{"compound": "Mo₃YNd₂Ba₆O₁₈", "space_group": "No. 12", "method": "ML-r²SCAN", "me* [m_e]": 1.35}
{"compound": "CoSeI", "space_group": "P3m1", "method": "ML-r2SCAN+rVV10", "me* [m_e]": 1.09}
{"compound": "PdMnY₂Se₆", "space_group": "No. 14", "method": "ML-r2SCAN+U", "me* [m_e]": 0.84}
{"compound": "FrInSe₂O₈", "space_group": "No. 147", "method": "ML-r²SCAN", "me* [m_e]": 0.54}